In place of calculations or measurements, all entries below give a machine-learned model's estimate of what the named method would yield. Some random noise has been added.

Within the ML-estimated r²SCAN approximation, the interfacial segregation energy for an extra Ni atom between lattice sites at the interface of Al0.6Nd0.4O1.5 on Si (100) (remark: an idealized interface; a learned potential made the glass) takes the value -0.3 eV.
Using ML-estimated r²SCAN, we find that the segregation energy (minimum dopant energy over interface sites minus its energy within the semiconductor) for C occupying one Ge site at the interface that Ge (111) forms with Pt (fcc) (remark: an idealized interface) is -1.25 eV.
Using ML-estimated r²SCAN+rVV10, we find that the relaxed film-substrate work of separation for Au (111) on RuO2 (100) with Mn at 13.4 atoms per nm² where the two meet (remark: this method has passed no lab check, and failed one on pairs that react) is about 2.95 J m-2.
The ML-estimated HSE binding energy (positive if they attract) (between neutral defects) for Ru_{i}-Ta_{i} in zinc blende ZnS is 3.0 eV.
ML-estimated r²SCAN relaxed separation work for Pb (111) bonded to Nb-terminated NbB2 (0001) with 3/4 ML of Ti in between (remark: not checked against measurements): 2.2 J m-2.
[ML-estimated HSE] The complex binding energy (neutral pair from neutral constituents, > 0 is attractive) for interstitial Mn next to interstitial vanadium in zinc-blende SiGe (F-43m, an ordered alloy) is 0.8 eV.
For the dopant segregation energy (positive if the dopant prefers the semiconductor interior to every interface site) for a single Li interstitial at the interface between Zr5Ge3 (Mn5Si3 type) and Si (110) (remark: an idealized interface), the ML-estimated r²SCAN value is -0.5 eV.
Within ML-estimated HSE, the binding energy (positive if they attract) (between neutral defects) for a defect pair of a W substitutional and interstitial Ti in diamond-cubic Ge comes to 2.1 eV.
Method: ML-estimated r²SCAN+rVV10; property: relaxed separation work (lower of the values for leaving the impurity on the film or on the substrate); structure: SnO2 (110) covered first with Ti at an areal density of 7.0 nm^-2 and then with Cu (001) (remark: this method failed a lab check: a work of adhesion's change between two substrates); value: 1.47 J m-2.
Within the ML-estimated HSE approximation, the association energy (> 0 is attractive) for neutral defects for the complex formed by substitutional silver on the germanium site and substitutional strontium on the silicon site in zincblende Si0.5Ge0.5 (chemically ordered alloy) takes the value about 1.7 eV.
Result for MgF2 (110) coated with Cu (001), with a sheet density of 7.6e14 C atoms per cm² at the boundary (remark: this method failed a lab check: a work of adhesion's change between two substrates), ML-estimated r²SCAN+rVV10 level, relaxed film-substrate work of separation: about 0.6 J m-2.
For the Na_Ge–Ag_i complex in diamond-cubic Ge, we find the ML-estimated HSE binding energy Eb for neutral defects (isolated defects minus complex) to be about 3.2 eV.
Density functional theory with ML-estimated r²SCAN puts the relaxed film-substrate work of separation for an interface holding F at 1/4 monolayer coverage between Os (0001) and VB (111) (remark: not checked against measurements) at 2.4 J m-2.
Going by ML-estimated r²SCAN, the relaxed work of adhesion for Sb (0001) in contact with Si-terminated CoSi (111) across an interface containing C at an areal density of 3.0 nm^-2 (remark: not checked against measurements) should be about 0.7 J m-2.
Next is the Pd5In3/Si (111) heterointerface hosting S at a site normally held by Si (remark: an idealized interface), where ML-estimated r²SCAN puts the segregation energy per atom (most stable interface position minus a position inside the semiconductor) at -2.08 eV.
